Machine-learning estimates, not calculations

* Hf(0001) [P63/mmc]/Nb(100) [Im-3m] stack: estimated r2SCAN+rVV10 separation work 3.92 J/m²
* HfIr3(110) [Pm-3m]/CaIr2P2(10-10) [P3221] stack: estimated r2SCAN+rVV10 (remark: this method failed a lab check: work of separation) separation work 3.3 J/m²
* P-6m2 WC(10-10) on P-421c Pd4Se(110): estimated r2SCAN+rVV10 separation work 3.52 J/m²
* HfGe2(010) [Cmcm]/ZnGa2O4(100) [Fd-3m] stack: estimated r2SCAN+rVV10 (remark: this method failed a lab check: work of separation) separation work 2.85 J/m²